Estimates for ideal, clean interfaces

estimated r2SCAN+rVV10 predicts that orthorhombic VB(010) covered by tetragonal WB(112) has a separation work of 6.4 J m⁻².